Estimates for ideal, clean interfaces

ML-estimated r2SCAN+rVV10 predicts that hexagonal Pd2Si(0001) on a hexagonal SrPd5(10-10) substrate has a work of separation W_sep of 3.3 J/m^2. ML-estimated r2SCAN+rVV10 predicts that hexagonal MoP(10-10) on a cubic K2O(111) substrate (remark: this method failed a lab check: work of separation) has a work of separation W_sep of 0.7 J/m^2. ML-estimated r2SCAN+rVV10 predicts that cubic Bi2Ir2O7(111) on a rhombohedral Sb2TeSe2(0001) substrate (remark: this method failed a lab check: work of separation) has a work of separation W_sep of 0.7 J/m^2. ML-estimated r2SCAN+rVV10 gives Pd(111)/aluminium diboride-type YB2(10−11) (remark: this method has passed no lab check, and failed one on pairs that react) a work of separation W_sep of 3.9 J/m^2. ML-estimated r2SCAN+rVV10 predicts that cubic IrAs3(100) on a cubic Si(100) substrate has a work of separation W_sep of 2 J/m^2. ML-estimated r2SCAN+rVV10 predicts that P4/mmm FePd(001) on P63/mmc Dy(0001) has a work of separation W_sep of 3.6 J/m^2. ML-estimated r2SCAN+rVV10 gives cubic Cu(100) on a cubic Ti3AlC(100) substrate a work of separation W_sep of 3 J/m^2. ML-estimated r2SCAN+rVV10 predicts that rhombohedral Ti5Al2C3(0001) on a cubic PaIr3(100) substrate has a work of separation W_sep of 5.7 J/m^2. ML-estimated r2SCAN+rVV10 gives P63/mmc Ti3SiC2(0001) on Pbam Ru5Si3(100) a work of separation W_sep of 5.2 J/m^2. ML-estimated r2SCAN+rVV10 predicts that cubic LaSb(100) on an orthorhombic SrSi6N8(100) substrate (remark: this method failed a lab check: work of separation) has a work of separation W_sep of 2 J/m^2. ML-estimated r2SCAN+rVV10 gives cubic LiGa(100) on a cubic RuSi(100) substrate (remark: this method failed a lab check: work of separation) a work of separation W_sep of 2.4 J/m^2. ML-estimated r2SCAN+rVV10 predicts that cubic InTe(111) on a tetragonal Cu2WS4(001) substrate (remark: this method failed a lab check: work of separation) has a work of separation W_sep of 0.3 J/m^2. ML-estimated r2SCAN+rVV10 gives CuZn(110)/MnP-type IrSi(011) (remark: this method has passed no lab check, and failed one on pairs that react) a work of separation W_sep of 2.6 J/m^2. ML-estimated r2SCAN+rVV10 gives cubic ZnFe2O4(111) on an orthorhombic Ca2SnO4(010) substrate a work of separation W_sep of 1.9 J/m^2. ML-estimated r2SCAN+rVV10 predicts that monoclinic CuAl(001) on a rhombohedral LiCoO2(10-14) substrate (remark: this method failed a lab check: work of separation) has a work of separation W_sep of 2.8 J/m^2. ML-estimated r2SCAN+rVV10 predicts that tetragonal HfO2(100) on a cubic RbCaF3(110) substrate has a work of separation W_sep of 1.6 J/m^2.